Estimated by a model fitted to DFT

ML-estimated r2SCAN+rVV10 run on cubic TiN (100)/rhombohedral Ba₃As₂O₈ (0001) stack (remark: this method failed a lab check: work of separation) finished: separation work = 0.6 J m⁻²
ML-estimated r2SCAN+rVV10 run on I4/mcm Co2B(211) on P-1 HfZrO4(110) [baddeleyite (110)] (remark: this method failed a lab check: work of separation) finished: separation work = 1.5 J m⁻²
ML-estimated r2SCAN+rVV10 run on cubic MgAu (100)/monoclinic Sr₂Ru₃O₁₀ (100) stack finished: separation work = 3.3 J m⁻²
ML-estimated r2SCAN+rVV10 run on hexagonal Mg (0001)/orthorhombic CaBr₂ (010) stack (remark: this method failed a lab check: work of separation) finished: separation work = 0.1 J m⁻²
ML-estimated r2SCAN+rVV10 run on hexagonal TaS₂ (0001)/marcasite-type NiSb₂ (010) stack finished: separation work = 0.6 J m⁻²
ML-estimated r2SCAN+rVV10 run on orthorhombic AlGaN₂ (010) [wurtzite (10-10)]/monoclinic ScTaO₄ (010) stack finished: separation work = 1.8 J m⁻²
ML-estimated r2SCAN+rVV10 run on P6/mmm LaZn5(11-21) on R-3m Ba2NF(01-12) (remark: this method failed a lab check: work of separation) finished: separation work = 0.7 J m⁻²
ML-estimated r2SCAN+rVV10 run on hexagonal Cr₂AlC (0001)/scheelite-type CaZnF₄ (112) stack (remark: this method failed a lab check: work of separation) finished: separation work = 1.6 J m⁻²
ML-estimated r2SCAN+rVV10 run on pyrite-type PtAs₂ (100)/rhombohedral Ba₂BiSbO₆ (01-12) stack finished: separation work = 1.1 J m⁻²
ML-estimated r2SCAN+rVV10 run on orthorhombic CoGe₂ (110)/tetragonal FePt (101) stack finished: separation work = 3.1 J m⁻²
ML-estimated r2SCAN+rVV10 run on cubic SrMg (100)/rhombohedral B₆P (10-11) stack (remark: this method failed a lab check: work of separation) finished: separation work = 2.9 J m⁻²
ML-estimated r2SCAN+rVV10 run on antifluorite Rh₂P (110)/tetragonal Ti₂N (210) stack finished: separation work = 3.7 J m⁻²
ML-estimated r2SCAN+rVV10 run on MAX-phase Ti₂GaN (0001)/rhombohedral MgCN₂ (01-12) stack (remark: this method failed a lab check: work of separation) finished: separation work = 1.6 J m⁻²
ML-estimated r2SCAN+rVV10 run on Fm-3m Cu(111) on Pm-3m TbMg(110) finished: separation work = 2.7 J m⁻²
ML-estimated r2SCAN+rVV10 run on tetragonal TaP (001)/orthorhombic IrSi (101) stack finished: separation work = 4.7 J m⁻²
ML-estimated r2SCAN+rVV10 run on tetragonal Ti₅Si₄ (100)/tetragonal Nb₃B₂ (100) stack finished: separation work = 4.8 J m⁻²